# Output of a DFT surrogate for materials that may not exist

When MgSn2Y3 (P4_2/mmc, no. 131) is calculated with ML-DFT (r2SCAN), the bulk resistivity at room temperature is 53 μΩ·cm.
We ran ML-DFT (r2SCAN) on Ba4Ge2LiN5O (P1, no. 1) and found that its estimated band gap Eg is 2.28 eV.
We ran ML-hybrid DFT (HSE06) on a Cu-on-Ge antisite in CuGe2InSe4 (I-42m, no. 121) (remark: further charges may be stable) and found that its (-/0) thermodynamic transition level above the valence band edge is 0.07 eV.
We ran ML-DD-RSH-CAM on a Li substitutional on Ca in calcium orthogermanate (Pnma, no. 62) (remark: further charges may be stable) and found that its (-/0) thermodynamic transition level above the valence band edge is 2.87 eV.
We ran ML-r²SCAN+rVV10 on Fe8K5S10 (I4/m, no. 87) and found that its E_f is -0.93 eV per atom.
We ran ML-DFT (r2SCAN) on a-Sr–Mg–Si–B (78 at.% Sr, 4 at.% Mg, 15 at.% Si and 3 at.% B) (remark: a learned potential made the glass) and found that its density is 3.04 g/cm^3.
When C18H13ClMg (P-1, no. 2) is calculated with ML-r²SCAN+rVV10, the estimated band gap Eg is 2.83 eV.
When tetragonal CdSiAs2(110)/TiO2(110) [P4_2/mnm] is calculated with ML-r²SCAN+rVV10 with HSE06 band edges, the valence-band offset (film minus the substrate) is 2.69 eV.
When the In0.0625Al0.875Ga0.0625P/GaPSb (50% Sb) heterojunction, pseudomorphic on GaAs0.8125P0.1875(001) is calculated with ML-HSE06 + SOC (remark: this method failed a lab check), the valence-band offset (first layer minus the second layer) is -1.35 eV.
When Cu2ZnSc2O6 (P1) is calculated with ML-DFT (r2SCAN), the shear modulus of elasticity is 55 GPa.
When C2Sc2W (C2/c, no. 15) is calculated with ML-DFT (r2SCAN), the bulk modulus is 165 GPa.
We ran ML-r²SCANh on B7O12Sb (P-1, no. 2) and found that its static dielectric constant κ is 5.63.
We ran ML-DFT (r2SCAN) on the manganese monogermanide (100) surface (P2_13, no. 198) and found that its O adsorption energy (r2SCAN) is -0.10 eV.
We ran ML-r²SCAN+rVV10 on non-crystalline Si–N–O–H (43 at.% Si, 10 at.% N, 12 at.% O and 35 at.% H, 1.978 g/cm3) (remark: a learned potential made the glass) and found that its per-atom formation energy is -0.59 eV per atom.
When the IrPdTe6 (11-20) surface (R-3, no. 148) is calculated with ML-DFT (r2SCAN), the surface formation energy is 0.37 J/m².
When Cu8O40SbTi15 (P1, no. 1) is calculated with ML-DFT (r2SCAN), the shear modulus of elasticity is 65 GPa.